Estimates, from a fitted model

compound | ML-estimated formation enthalpy [eV/atom]
tetragonal ZrI4 (I41/amd, #141) | -1.00
CsHg3I7 | -0.60
Na2Sb | -0.48
hexagonal Sc5Ge3 (P63/mcm, #193) | -0.96
PrMn2 | -0.04
LiYb3Br10 | -2.02
Ta0.98Nb0.02Cr2 | -0.08
GdTc2 | -0.13
tetragonal TlLiTe2 (I-4m2, #119) | -0.53
Ge3Ga4 | -0.03
PrVCu2Ir | -0.31
Ce8Ta3 | -0.01
KCs2YBr6 | -2.19
monoclinic TbP5 (P21/m, #11) | -0.65
rhombohedral SrSiF6 (R-3m, #166) | -3.82
YbCd2 | -0.35
CoRh3 | 0.01
Ti0.908Mo0.01Nb0.19Al0.892 | -0.40
ZrTmSi4 | -0.64
cubic Mg2Cd11 (Pm-3, #200) | -0.03
Tl2Se3 | -0.23
Cs4HgBr6 | -1.69
hexagonal CsTe2 (P63/mmc, #194) | -0.70
GeBi | 0.00